Rough figures, taken from calculations and perturbed at random

compound, symmetry, system, functional, transition level below conduction band (+1/-1) [eV]
wurtzite AlN, P63mc, H interstitial, approximate HSE06, 2.58